Machine-learning estimates for possibly hypothetical materials.

We ran ML-HSEsol on Mg8Hg16OSe15S8 [P1] and found that its predicted band gap is 1.02 eV.
When orthorhombic Cs₂NpTe₃ [Cmcm] is calculated with ML-HSE06, the predicted band gap is 0.90 eV.
When monoclinic CsGaO₈Se₂ [C2/m] is calculated with ML-HSE06, the predicted band gap is 5.14 eV.
We ran ML-HSE06 on LaHfO2(AsO4) [P21/c] and found that its predicted band gap is 5.92 eV.
We ran ML-DD-r2SCANH with spin-orbit coupling on Ba2Zn8Cd3As4Se7 [P63/mmc] and found that its predicted band gap is 1.36 eV.
When monoclinic Al₇LiO₄₈Y₂₄ [Cm] is calculated with ML-HSE06, the predicted band gap is 3.48 eV.
When triclinic Al₄CsP₂Sb₃ [P1̄] is calculated with ML-GW (G₀W₀@r2SCAN), the predicted band gap is 1.76 eV.
We ran ML-HSE06 on monoclinic Br₆Cd₂Sn [C2/m] and found that its predicted band gap is 3.08 eV.
When cubic ordered Hf₀.₇₅Ti₀.₂₅O₂ [P4̄3m] is calculated with ML-HSE06, the predicted band gap is 5.11 eV.
We ran an ML model of an optimally tuned hybrid with spin-orbit coupling on chalcopyrite BeGeP₂ and found that its predicted band gap is 1.66 eV.
We ran ML-GW (G₀W₀@r2SCAN) on tusionite (B₂MnO₆Sn) and found that its predicted band gap is 4.61 eV.
When trigonal Al₂GdSi₂ [P3̄m1] is calculated with ML-HSE06, the predicted band gap is 0.00 eV.
We ran ML-HSE06 on tetragonal K₂SnF₆ (dipotassium hexafluorostannate) [P4/mnc] and found that its predicted band gap is 7.69 eV.
When orthorhombic ordered ZnCdSi₀.₅Ge₀.₅S₄ [Cmcm] is calculated with ML-G0W0 with spin-orbit coupling, the predicted band gap is 3.07 eV.
When monoclinic CaO₈Ti₂W [C2/m] is calculated with ML-GW (G₀W₀@r2SCAN), the predicted band gap is 3.94 eV.
When tetragonal MgO₈SiV₂ [I4̄2d] is calculated with ML-HSE06, the predicted band gap is 4.51 eV.
We ran ML-GW (G₀W₀@r2SCAN) on monoclinic O₁₂P₄Ti [C2/c] and found that its predicted band gap is 5.69 eV.
We ran ML-HSE06 on monoclinic SiH₁₄C₁₉N₆ [P2₁/c] and found that its predicted band gap is 3.28 eV.
We ran ML-HSE06 on hexagonal ordered CdTe₀.₃₇₅Se₀.₃₇₅S₀.₂₅ [P6̄m2] and found that its predicted band gap is 0.93 eV.
When cubic Cd₆O₉STi₂ [Fm3̄m] is calculated with ML-HSE06, the predicted band gap is 2.80 eV.
When orthorhombic ZnSiP₂ (zinc silicon diphosphide) [Pca2₁] is calculated with ML-HSE06, the predicted band gap is 2.10 eV.
We ran ML-HSE06 on Hf2Ta2Zn2W2O17 [R-3m] and found that its predicted band gap is 4.09 eV.
We ran ML-HSE06 on orthorhombic O₁₄PbSe₂Zr₃ [Pnnm] and found that its predicted band gap is 3.31 eV.
We ran ML-HSE06 on orthorhombic BaFeS₃Zn [Pnma] and found that its predicted band gap is 2.48 eV.